| Crystal | Symmetry | Method | Hole mass [mₑ] |
|---|---|---|---|
| Cd3SbO4(BO3) | Pna21 | ML-r2SCAN+rVV10 | 5.9 |